Neural-network predictions for possibly hypothetical materials:

melt-quenched amorphous silicon yttrium aluminum oxide (Y/(Si+Y+Al) = 0.24, Al/(Si+Y+Al) = 0.11) by ML-DFT-r2SCAN (remark: a learned potential made the glass) → formation energy per atom (ΔEf) -3.14 eV atom⁻¹
amorphous SiO2/HfO2 with a dipole layer of Pb oxide by ML-DFT-r2SCAN (remark: a learned potential made the glass; this method failed a lab check; the HfO2 is largely crystalline) → ΔVt -0.914 V
Fe(110) on TaSi2(0001) (C40 structure) by ML-r2SCAN+rVV10 (remark: this method failed a lab check) → interface separation energy 4.77 J/m^2
melt-quenched amorphous yttrium aluminum silicon oxide (Al/(Y+Al+Si) = 0.31, Si/(Y+Al+Si) = 0.13) by ML-DFT-r2SCAN (remark: a learned potential made the glass) → formation energy per atom (ΔEf) -3.47 eV atom⁻¹